Machine-learning estimates for known or invented materials (not calculations):

According to ML-r²SCAN, tetragonal Ca2 Ir1 Mg4 Rh1 Zn2 (P4/mmm) has an E_f of -0.32 eV per atom.